Estimates from a network trained on simulations for materials that may not exist (not calculations)

When amorphous boron silicon oxynitride (Si/(B+Si) = 0.46, N/(N+O) = 0.06) is calculated with ML-r2SCAN with HSE06's shift (remark: a learned potential made the glass; this method failed a lab check), the estimated optical gap E_opt from Tauc extrapolation is 6.74 eV. We ran ML-r2SCAN with HSE06's shift on amorphous Ge0.58Zn0.42O1.58 (remark: a learned potential made the glass; this method failed a lab check) and found that its estimated optical gap E_opt from Tauc extrapolation is 3.45 eV. We ran ML-r2SCAN with HSE06's shift on amorphous Se0.33Ge0.32Si0.3Sb0.05 (remark: a learned potential made the glass; this method failed a lab check) and found that its estimated optical gap E_opt from Tauc extrapolation is 0.91 eV. When amorphous silicon boron aluminum oxynitride (B/(Si+B+Al) = 0.31, Al/(Si+B+Al) = 0.11, N/(N+O) = 0.57) is calculated with ML-r2SCAN with HSE06's shift (remark: a learned potential made the glass; this method failed a lab check), the estimated optical gap E_opt from Tauc extrapolation is 4.93 eV. We ran ML-r2SCAN with HSE06's shift on amorphous In0.5S0.33P0.17 (remark: a learned potential made the glass; this method failed a lab check) and found that its estimated optical gap E_opt from Tauc extrapolation is 0.92 eV. When amorphous In0.71Ti0.29O1.65 is calculated with ML-r2SCAN with HSE06's shift (remark: a learned potential made the glass; this method failed a lab check), the estimated optical gap E_opt from Tauc extrapolation is 3.20 eV. When amorphous Si0.84In0.16O1.92 is calculated with ML-r2SCAN with HSE06's shift (remark: a learned potential made the glass; this method failed a lab check), the estimated optical gap E_opt from Tauc extrapolation is 4.94 eV. We ran ML-r2SCAN with HSE06's shift on amorphous Se0.4Ga0.23Te0.19In0.18 (remark: a learned potential made the glass; this method failed a lab check) and found that its estimated optical gap E_opt from Tauc extrapolation is 1.13 eV. We ran ML-r2SCAN with HSE06's shift on amorphous Te0.55Si0.31Ge0.07Sb0.07 (remark: a learned potential made the glass; this method failed a lab check) and found that its estimated optical gap E_opt from Tauc extrapolation is 1.00 eV. When amorphous Lu48Ta45Ca7 oxide is calculated with ML-r2SCAN with HSE06's shift (remark: a learned potential made the glass; this method failed a lab check), the estimated optical gap E_opt from Tauc extrapolation is 4.97 eV. We ran ML-r2SCAN with HSE06's shift on amorphous Ge50Sb10Si6Te34 (remark: a learned potential made the glass; this method failed a lab check) and found that its estimated optical gap E_opt from Tauc extrapolation is 0.40 eV. When amorphous Sn0.68In0.27Al0.05O1.84 is calculated with ML-r2SCAN with HSE06's shift (remark: a learned potential made the glass; this method failed a lab check), the estimated optical gap E_opt from Tauc extrapolation is 2.21 eV. When amorphous Fe oxynitride with 50% N is calculated with ML-r2SCAN with HSE06's shift (remark: a learned potential made the glass; this method failed a lab check), the estimated optical gap E_opt from Tauc extrapolation is 2.82 eV. When amorphous W0.75Al0.25O2.62 is calculated with ML-r2SCAN with HSE06's shift (remark: a learned potential made the glass; this method failed a lab check), the estimated optical gap E_opt from Tauc extrapolation is 4.17 eV. When amorphous Ge26Ga12Se40Te22 is calculated with ML-r2SCAN with HSE06's shift (remark: a learned potential made the glass; this method failed a lab check), the estimated optical gap E_opt from Tauc extrapolation is 0.95 eV. We ran ML-r2SCAN with HSE06's shift on amorphous silicon boron magnesium oxynitride (B/(Si+B+Mg) = 0.3, Mg/(Si+B+Mg) = 0.06, N/(N+O) = 0.06) (remark: a learned potential made the glass; this method failed a lab check) and found that its estimated optical gap E_opt from Tauc extrapolation is 6.76 eV. When amorphous Te0.76Ga0.14As0.1 is calculated with ML-r2SCAN with HSE06's shift (remark: a learned potential made the glass; this method failed a lab check), the estimated optical gap E_opt from Tauc extrapolation is 0.66 eV. When amorphous Nb0.72Ti0.28O2.36 is calculated with ML-r2SCAN with HSE06's shift (remark: a learned potential made the glass; this method failed a lab check), the estimated optical gap E_opt from Tauc extrapolation is 4.11 eV. We ran ML-r2SCAN with HSE06's shift on amorphous yttrium aluminum titanium gallium oxynitride (Al/(Y+Al+Ti+Ga) = 0.16, Ti/(Y+Al+Ti+Ga) = 0.1, Ga/(Y+Al+Ti+Ga) = 0.06, N/(N+O) = 0.12) (remark: a learned potential made the glass; this method failed a lab check) and found that its estimated optical gap E_opt from Tauc extrapolation is 3.94 eV. We ran ML-r2SCAN with HSE06's shift on amorphous S0.51Sn0.23In0.15Ge0.11 (remark: a learned potential made the glass; this method failed a lab check) and found that its estimated optical gap E_opt from Tauc extrapolation is 1.07 eV. When amorphous Ta0.78Mg0.14Si0.08O2.25 is calculated with ML-r2SCAN with HSE06's shift (remark: a learned potential made the glass; this method failed a lab check), the estimated optical gap E_opt from Tauc extrapolation is 4.75 eV. When amorphous Sb0.4Se0.38As0.22 is calculated with ML-r2SCAN with HSE06's shift (remark: a learned potential made the glass; this method failed a lab check), the estimated optical gap E_opt from Tauc extrapolation is 0.77 eV. When amorphous S0.82Te0.14Ge0.04 is calculated with ML-r2SCAN with HSE06's shift (remark: a learned potential made the glass; this method failed a lab check), the estimated optical gap E_opt from Tauc extrapolation is 1.57 eV. We ran ML-r2SCAN with HSE06's shift on amorphous Se0.57Ca0.27Mn0.16 (remark: a learned potential made the glass; this method failed a lab check) and found that its estimated optical gap E_opt from Tauc extrapolation is 2.13 eV.